Estimated by a model fitted to DFT

Within surrogate HSE06, Cu on Si's site next to vanadium (V, which isn't a vacancy) on C's site in 4H-SiC [P63mc] is found to have a complex binding energy (positive means attraction) for (Cu_{Si}–vanadium_{C}) (q = 0) from Cu_{Si} (q = -1) + vanadium_{C} (q = +1) of 2.61 eV. P on Hf moving with a neighbouring V_Hf in the -3 charge state in HfO2 [P21/c] (monoclinic) was studied in surrogate HSE06, where its migration barrier equals 4.93 eV. Within estimated HSE06, Mo in place of one Sc atom beside F in place of one O atom in bixbyite Sc2O3 (remark: shallow levels aren't counted) is found to have a E_C − ε(-2/-3) of 0.03 eV. Within surrogate HSE06, a complex of Ag occupying one Al site and a single N atom replacing O at nearest-neighbour separation in alpha-Al2O3 [R-3c] is found to have a stabilization energy of the pair in Ag_Al(+1) + N_O(+3) → Ag_Al–N_O(+4) of 2.53 eV.